Surrogate-model predictions

formula, space group, case, theory, remark, result
cubic In₂O₃ (indium oxide), Ia3̄, "vacancy-assisted diffusion of substitutional Nb on In sites, bixbyite, q=-1", ML-predicted r²SCAN, -, migration barrier 3.03 eV
orthorhombic HfO₂ (hafnium oxide), Pca2₁, "migration of the C interstitial, polar orthorhombic, q=+2", estimated r²SCAN, -, migration barrier 1.08 eV
monoclinic zirconia, -, O interstitial next to P substituting for O, ML-estimated HSE06, shallow levels aren't counted, (1+/1-) defect level above the top of the valence band 3.45 eV
diamond cubic silicon, Fd3̄m, Cu in an interstitial position next to an As substitutional, estimated HSE06, -, "complex binding energy (As_Si¹⁺ + Cuᵢ¹⁺ → (As_Si-Cuᵢ)²⁺, positive means attraction) -0.42 eV"
SiC, F-43m, "N migration by the interstitial mechanism, 3C, charge +2", ML-HSE06, -, migration barrier 2.51 eV
wurtzite gallium nitride, -, vanadium in an interstitial position next to Mn substituting for Ga, surrogate HSE06, shallow levels aren't counted, (2+/1+) defect level above the top of the valence band 1.32 eV
cubic aluminum arsenide, -, S substituting for As next to Cl substituting for As, estimated HSE06, shallow levels aren't counted, (3+/1+) defect level above the top of the valence band 0.93 eV
zinc-blende GaAs, F-43m, Te on As's site next to interstitial K, surrogate HSE06, shallow levels aren't counted, (2+/0) defect level above the top of the valence band 1.29 eV
monoclinic HfZrO₄ (HZO), Pc, "migration of the Cr interstitial, ordered ferroelectric, q=+4", estimated HSE06, -, migration barrier 2.35 eV
Ge, Fd-3m, "Cr migration by the vacancy mechanism, diamond-cubic, on Ge's site, paired with a vacancy of Ge, charge -2", ML-predicted HSE06, -, migration barrier 1.27 eV
rutile germanium dioxide, P4₂/mnm, Zn substituting for Ge next to Al substituting for Ge, ML-HSE06, shallow levels aren't counted, (1-/2-) defect level below the bottom of the conduction band 2.41 eV
hafnon (hafnium silicate), -, Hf vacancy next to Al substituting for Hf, ML-estimated HSE06, -, "complex binding energy (Fermi level at the valence band maximum, positive means attraction) -0.04 eV"